Read every value below as a machine-learned estimate of what the stated method would give, not as a calculation or measurement. Some random noise has been added.

For the incremental interstitial binding energy of the complex formed when an extra vanadium atom between lattice sites joins a vacant site bordered by three Bi in substitutional positions in Si (remark: all defects neutral), ML-predicted HSE06 yields 1.5 eV.
With the ML-predicted HSE06 functional, the binding energy (energy released when two neutral defects form a neutral pair) for a defect pair in zinc-blende GaAs with the Cr-on-Ga substitution next to the N interstitial works out to 2.4 eV.
If you need the segregation energy (energy change on moving the dopant from inside the semiconductor to its most stable interface site) for the Ge-on-Si substitution at the plane of contact between IrSn (relaxed from COD 1522618) and Si(001) (remark: an idealized interface), ML-predicted r2SCAN gives -0.3 eV.
As for a pair of adjacent defects in 4H-SiC comprising substitutional Bi on the Si site and Sb on the C sublattice, the binding energy (drop in energy from two distant neutral defects to one neutral pair) with ML-predicted HSE06 comes out at 0.0 eV.
ML-predicted r2SCAN puts the dopant segregation energy (best interface site relative to the semiconductor interior, negative if the interface is preferred) for the HfB2/Si(001) interface with an interstitial Co atom (remark: an idealized interface) at -2.8 eV.
For the 1NN complex of Li at a site normally held by Si with the V_Si defect in 4H-SiC, the ML-predicted HSE06 complex binding energy (sum of the two neutral formation energies minus that of the neutral pair) is 2.74 eV.
This section concerns the nearest-neighbour configuration of substitutional S on the O site and Ga at a site normally held by Zr in ZrO2 (P21/c), whose pair binding energy (neutral charge states, negative if unbound) in ML-predicted HSE06 is 1.8 eV.
In the case of the Ge vacancy in the first coordination shell of substitutional Zn on the Si site in SiGe, ordered as zinc blende (the real alloy is random), the pairing energy (isolated neutral defects minus neutral pair, positive if bound) from ML-predicted HSE06 is 0.6 eV.
The ML-predicted HSE06 value of the binding energy for the nearest-neighbour configuration of Te substituting for C and an extra Mn atom between lattice sites in diamond (remark: all defects neutral) is 1.3 eV.
ML-predicted HSE06 puts the pairwise binding energy for the first-neighbour pair formed by the Pd-on-Si substitution and Mo at a site normally held by Si in silicon (remark: all defects neutral) at 0.8 eV.
Modelling Sn(100) on TaN(110) (rock salt structure) with 1.1e15 S atoms per square centimetre trapped beneath the film (remark: not checked against measurements) with ML-predicted r2SCAN, one finds that the work of adhesion (energy per area to part the interface into relaxed surfaces, leaving the impurity where the energy is lower) is about 0.9 J/m².
Property: association energy (energy released on pairing, with all species neutral); system: a defect pair in HfZrO4 (Pc) with P on the O sublattice next to Mn at an interstitial site; ML-predicted HSE06 value: 3.6 eV.
The ML-predicted r2SCAN solute segregation energy (energy with the dopant at its preferred interface site less that with it in the semiconductor) for In occupying one Si site at the Si(001) face beneath a layer of amorphous Zr0.9Y0.1O1.95 (remark: an idealized interface; a learned potential made the glass) is 0.2 eV.
Using ML-predicted r2SCAN, we find that the interfacial segregation energy for one Co atom in an interstitial position at the buried interface of NbAu2-covered Si(001) (remark: an idealized interface) is -1.19 eV.
Question: For Mo(110) on LiF(001) (rock salt structure) with 1.3e15 atoms/cm² of Al where the two meet (remark: not checked against measurements), what is the work of separation in ML-predicted r2SCAN? Answer: 0.4 J/m2.
